According to ML-r2SCAN+rVV10, P6$_{3}$/mmc MoS$_{2}$(0001) covered by R-3c Ga$_{2}$O$_{3}$(01-12) (remark: this method failed a lab check) has a work of separation of 0.46 J/m².
According to ML-r2SCAN+rVV10, Pm-3m CsCl(110) covered by C2/m TaSb$_{2}$(001) (remark: this method failed a lab check) has a work of separation of 0.51 J/m².
At the ML-r2SCAN+rVV10 level, C2/c Y$_{2}$SiO$_{5}$(20-1) covered by P2$_{1}$/c Co$_{2}$Al$_{9}$(001) (remark: this method failed a lab check) shows a work of separation of 1.40 J/m².
According to ML-r2SCAN+rVV10, Pnma TiSi(110) covered by Ima2 Ba$_{2}$In$_{2}$O$_{5}$(100) (remark: this method failed a lab check) has a work of separation of 2.93 J/m².
At the ML-r2SCAN+rVV10 level, Pnma Sr$_{2}$Sn(101) covered by I4/mmm BaO$_{2}$(110) (remark: this method failed a lab check) shows a work of separation of 1.48 J/m².
At the ML-r2SCAN+rVV10 level, P4$_{2}$/mnm CoF$_{2}$(110) covered by P6$_{3}$/mmc Cr$_{2}$AlC(10-10), lattice match 4 (remark: this method failed a lab check) shows a work of separation of 0.99 J/m².
According to ML-r2SCAN+rVV10, P4/mmm Ba$_{2}$Nb$_{5}$O$_{9}$(001) covered by C2/m TiO(20-1) (remark: this method failed a lab check) has a work of separation of 2.54 J/m².
At the ML-r2SCAN+rVV10 level, C2/m AlWO$_{4}$(20-1) covered by P6$_{3}$/mmc NbSe$_{2}$(0001) (remark: this method failed a lab check) shows a work of separation of 0.35 J/m².
At the ML-r2SCAN+rVV10 level, F-43m ZnSe(100) covered by Cmcm DyCl$_{3}$(001), lattice match 2 (remark: this method failed a lab check) shows a work of separation of 0.22 J/m².
At the ML-r2SCAN+rVV10 level, P63/mmc Ho(10-10) on R-3c AlF3(01-12) (remark: this method failed a lab check) shows a work of separation of 1.18 J/m².
At the ML-r2SCAN+rVV10 level, C2/m Ga$_{2}$O$_{3}$(100) covered by P6$_{3}$/mmc Be(10-11) (remark: this method failed a lab check) shows a work of separation of 1.23 J/m².
At the ML-r2SCAN+rVV10 level, Pm-3m BaSnO$_{3}$(100) covered by P2/c ZnWO$_{4}$(010), lattice match 3 (remark: this method failed a lab check) shows a work of separation of 1.35 J/m².